# Surrogate-model predictions for materials that may not exist (not calculations)

When HfW2(100) [Fd-3m] on a GeO2(110) [P4_2/mnm] substrate is calculated with ML-r2SCAN+rVV10 with HSE06 band edges (remark: this method failed a lab check), the electron Schottky barrier is 0.16 eV.
When Cu9Sn3O2 (P-3m1) is calculated with ML-DFT (r2SCAN), the shear modulus of elasticity is 28.1 GPa.
We ran ML-r2SCAN+rVV10 on Y4AsSrSe4 (I4/m, No. 87) and found that its bulk modulus B is 76 GPa.
When amorphous Al47Hf30Si23 oxynitride with 30% N is calculated with ML-r2SCAN with HSE06's shift (remark: a learned potential made the glass; this method failed a lab check), the estimated optical band gap (Tauc) is 4.40 eV.
When Sr2BeSb2 (Ibam, No. 72) (300 K) is calculated with ML-r2SCAN+rVV10, the κL (isotopically pure) is 3.3 W/(m K).
When Ni2HfGa (Fm-3m, No. 225) is calculated with ML-DFT (r2SCAN), the shear modulus of elasticity is 41.2 GPa.
We ran ML-r2SCAN+rVV10 on the (110) facet of Al2GeTe (I-42d, No. 122) and found that its ionization potential is 5.07 eV.
We ran ML-hybrid DFT (HSE06) on the (001) facet of Cd5Al4S11 (C2, No. 5) (from the bulk band edges) and found that its ionization potential is 6.93 eV.
When the Ge–a-Al0.9Nd0.1O0.91N0.39 interface is calculated with ML-r2SCAN with hybrid band edges (remark: a learned potential made the glass; this method failed a lab check; 4f levels left out), the electron tunneling barrier is 2.33 eV.
We ran ML-r2SCAN+rVV10 on a film of AgInTe2(110) [I-42d] on Mo2C(010) [Pbcn] (remark: this method failed a lab check) and found that its ideal work of separation (W_sep) is 2.10 J/m².
When amorphous La45Al41Si14 oxide is calculated with an ML model of a learned potential, the density ρ is 4.58 g cm⁻³.
We ran ML-r2SCAN+U on the (100) surface of AlSbMoO7 (Pnma) and found that its ionization potential is 8.53 eV.
When La16Ti3SnO32 (I-42d, No. 122) is calculated with ML-DFT (r2SCAN), the formation energy is -3.59 eV atom⁻¹.
We ran ML-r2SCAN+rVV10 on As2TaSe6 (R-3) and found that its shear modulus of elasticity is 14.8 GPa.
We ran ML-r2SCAN, quasi-harmonic to first order on CsNiPdF6 (P2_12_12_1, No. 19) and found that its mean linear thermal expansion coefficient at 300 K from r2SCAN is 19.2 ppm/K.
When migration of the H interstitial in SrGa2H2 (P-3m1, No. 164) (path: the easiest) is calculated with ML-r2SCAN on a learned potential's paths, the diffusion barrier is 0.55 eV.